Estimates from a network trained on simulations for known or invented materials

We ran ML-r²SCAN on the Cr–Al antisite pair in YCr₃Al₄O₁₂ in Im3̄ (charge: 0) and found that its energy to exchange two nearby atoms is 1.09 eV.
When the Y₆CrS₅ (131) surface in C2/m is calculated with ML-r²SCAN, the work function is 2.68 eV.
When the (10-11) surface of Sc3AlPd8 in R-3m is calculated with ML-r²SCAN, the work function is 4.05 eV.
We ran ML-r2SCAN+rVV10 on two-layer FeCl₃ (remark: this method failed a lab check) and found that its work of separation is 0.192 J/m².
We ran ML-r²SCAN on the ZrSi–ZnO(0001̄) interface and found that its interface energy is -2.31 J/m².
We ran ML-r²SCAN on amorphous W62Si26Fe12 oxynitride with 34% N (remark: a learned potential made the glass) and found that its static dielectric constant is 12.6.
We ran ML-r2SCAN+U on gallium ferrite in Pna2₁ (remark: without LO-TO splitting) and found that its highest zone-center phonon is 752 cm⁻¹.
When amorphous Zr-Te-O (cation ratio Zr:Te = 90:10) is calculated with ML-r2SCAN with HSE06's shift (remark: a learned potential made the glass; this method failed a lab check), the predicted Tauc gap is 4.51 eV.
When Hf₁₃Te₁₈ in P3̄1m is calculated with ML-r2SCAN+D3, the bulk modulus is 51.2 GPa.
We ran ML-r²SCAN on the TiV₈W₃ (0001) surface in P3̄m1 and found that its work function is 3.69 eV.
When amorphous zirconium niobium oxide (Nb/(Zr+Nb) = 0.5) is calculated with ML-r2SCAN+rVV10 (remark: a learned potential made the glass), the Young's modulus is 103 GPa.
We ran ML-r2SCAN+rVV10 on amorphous zirconium lead barium oxide (Pb/(Zr+Pb+Ba) = 0.42, Ba/(Zr+Pb+Ba) = 0.07) (remark: a learned potential made the glass) and found that its formation energy is -2.79 eV/atom.
When NiGe on CdSe(10-10) is calculated with ML-r²SCAN, the interface energy is 1.15 J/m².
When Al0.3125Ga0.6875As0.25P0.75/In0.125Al0.875P0.9375Sb0.0625 on AlAs0.1875P0.8125(001) is calculated with ML-HSE06 with spin–orbit coupling (remark: this method failed a lab check), the hole barrier from the first layer into the second is 0.13 eV.
We ran ML-HSE06 on CaSbO₃ in Cmcm and found that its predicted band gap is 0.00 eV.
We ran ML-r²SCAN on a crystalline NbZrN₂ electrode on amorphous Al₂O₃ (remark: a learned potential made the glass; this method failed a lab check) and found that its effective work function is 4.08 eV.
We ran an ML model of a dielectric-dependent hybrid with spin–orbit coupling on SrHf0.25Ge0.75O3/AgNb0.75Sb0.25O3 on K0.5Ag0.5TaO3(001) (remark: this method failed a lab check) and found that its hole barrier from the first layer into the second is -0.49 eV.
When Ti₅MoC₄ in P4̄2₁m is calculated with ML-r²SCAN, the predicted band gap is 0.00 eV.
When YRuSb₂ in P4/nmm is calculated with ML-r²SCAN, the formation energy is -0.71 eV per atom.
When amorphous aluminum tantalum silicon oxide (Ta/(Al+Ta+Si) = 0.28, Si/(Al+Ta+Si) = 0.17) is calculated with ML-r²SCAN (remark: a learned potential made the glass), the predicted gap with tail states is 3.86 eV.
When zirconium dissolved at low concentration in antimony in R3̄m is calculated with ML-r2SCAN+rVV10, the heat of solution from its element is 0.27 eV.
We ran ML-r²SCAN on the Mo₂C–GaP(100) interface and found that its interface energy is 1.43 J/m².
When amorphous Hf74Ba26 oxynitride with 50% N is calculated with ML-r2SCAN with HSE06's shift (remark: a learned potential made the glass; this method failed a lab check), the predicted Tauc gap is 3.14 eV.
We ran ML-r²SCAN on the NbAcO₄ (101) surface in I4₁/amd and found that its ionization energy is 5.46 eV.
When SiO₂(101) (P4₁2₁2) covered by cubic NbRh₃(111) is calculated with ML-r2SCAN+rVV10 with HSE06 band edges (remark: this method failed a lab check), the electron barrier is 3.23 eV.
When amorphous tantalum aluminum hafnium lanthanum oxide (Al/(Ta+Al+Hf+La) = 0.31, Hf/(Ta+Al+Hf+La) = 0.25, La/(Ta+Al+Hf+La) = 0.1) is calculated with ML-r2SCAN+rVV10 (remark: a learned potential made the glass), the Young's modulus is 117 GPa.
When Y₃Zr₂N₄ in C2/m is calculated with ML-r²SCAN, the shear modulus is 106 GPa.
When the ZrC(100)–single-layer Bi₂Se₃ interface is calculated with ML-r2SCAN+rVV10, the unrelaxed work of separation is 0.57 J/m².
When amorphous SiAlMgBON (16.5 at.% Si, 11.2 at.% Al, 5.8 at.% Mg, 5 at.% B, 58.5 at.% O and 3.1 at.% N) is calculated with ML-r2SCAN+rVV10 (remark: a learned potential made the glass), the Young's modulus is 89 GPa.
We ran ML-r2SCAN+rVV10 on amorphous HfBSiON (24.9 at.% Hf, 8.7 at.% B, 4.1 at.% Si, 44.9 at.% O and 17.4 at.% N) (remark: a learned potential made the glass) and found that its density is 7.68 g/cm³.
We ran ML-r2SCAN with HSE06 band edges on the VCoSi–GaN(101̄0) interface (remark: this method failed a lab check) and found that its electron barrier is 0.82 eV.
We ran ML-r²SCAN on Li₁₂MgZn₂N₆ in P2 and found that its hole mass is 1.77 m_e.